Rough figures, taken from calculations and perturbed at random.

Going by approximate r2SCAN, the Em (3D) for vacancy-assisted diffusion of substitutional magnesium on cobalt sites in hexagonal Co (P6_3/mmc, no. 194, hcp) should be about 1.33 eV.
The grain boundary segregation free energy that approximate r2SCAN assigns to Ga in Pd at 650 K is about -0.3 eV.
The approximate r²SCAN+rVV10 with HSE06 band edges result for the conduction band lineup (top layer measured from the bottom layer) of PtTeS on WS2 is -1.1 eV.
According to approximate r2SCAN, the (0 0 1) in-plane migration barrier for vacancy-assisted diffusion of substitutional silicon on lanthanum sites in trigonal La2O3 (P-3m1, no. 164, hexagonal, charge state -2) (remark: The lowest form's or the saddle's largest moves, in the smaller cell and then in HSE06, add up to over 0.8 Å, so HSE06's value is less sure) equals 2.0 eV.
For a PtSeS/MoTeSe van der Waals heterostructure, the approximate r²SCAN+rVV10 with HSE06 band edges conduction band lineup (top layer measured from the bottom layer) is about -0.63 eV.
Applied to F-43m ZnS(100) on Fm-3m LaN(100), approximate r²SCAN+rVV10 with HSE06 band edges gives the valence band lineup (film measured from the substrate) as about -0.95 eV.
The table lists the approximate HSE06 (+/-) CTL below the CBM for the complex formed by a fluorine interstitial defect and sulfur on the oxygen site in baddeleyite-type HfO2 (remark: S_O–F_i can rearrange into a lower defect) as 3.07 eV.
The approximate HSE06 data give the metastable (-/2-) CTL above the VBM for the complex formed by an oxygen self-interstitial and gallium on the aluminum site in corundum (Al2O3) as 4.36 eV.
The approximate HSE06 with spin–orbit coupling conduction band lineup (second layer measured from the first layer) for the In0.1875Al0.375Ga0.4375N/gallium nitride heterojunction, pseudomorphic on ZnO(0001) is about 0.06 eV.
The φBn for P-3m1 Sc2C(01-11) on F-43m GaP(110) (remark: this method failed a lab check: a barrier's change between two metals on one substrate), according to approximate r²SCAN+rVV10 with HSE06 band edges, is 0.66 eV.
Within the approximate HSE06 approximation, the Eb for neutral defects (positive means attraction) for the complex formed by scandium on the hafnium site and lanthanum on the hafnium site in monoclinic HfO2 (remark: the host may rearrange around La_Hf–Sc_Hf(0)) takes the value 1.2 eV.
